The (102) surface of Tl3ScTe3 in P21/m was studied in ML-r2SCAN+rVV10, where its surface energy equals 0.30 J/m2.
Within ML-r2SCAN, cubic Pa3Al6Cu2Au17(331) surface in Fm-3m, #225 is found to have a surface energy of 1.21 J/m2.
Within ML-r2SCAN, the (001) surface of Ba3Ti2O6 in I4/mmm is found to have a surface energy of 0.40 J/m2.
Within ML-r2SCAN, the (201) surface of Mg4Rh5Ge in P4/mmm is found to have a surface energy of 1.83 J/m2.
Within ML-r2SCAN, cubic Pa2N(100) surface in Fd-3m, #227 is found to have a surface energy of 1.69 J/m2.
tetragonal Rh4Zn3Al(112) surface in P4/mmm, #123 was studied in ML-r2SCAN, where its surface energy equals 2.06 J/m2.
Within ML-r2SCAN, rhombohedral Ba2Al7(10-11) surface in R-3m, #166 is found to have a surface energy of 0.72 J/m2.
tetragonal MnFeAl4(101) surface in P4/mmm, #123 was studied in ML-r2SCAN, where its surface energy equals 1.77 J/m2.
Within ML-r2SCAN+rVV10, orthorhombic Ba3ScAs3(001) surface in Cmce, #64 is found to have a surface energy of 0.59 J/m2.
Within ML-r2SCAN, rhombohedral Y2Sc2Zn6CuIr2(0001) surface in R-3m, #166 is found to have a surface energy of 1.39 J/m2.
tetragonal ScMnPt4Al2(100) surface in P4/mmm, #123 was studied in ML-PBEsol, where its surface energy equals 1.57 J/m2.
Within ML-r2SCAN+rVV10, the (110) surface of Cd2GeSiP4 in I-4 is found to have a surface energy of 0.95 J/m2.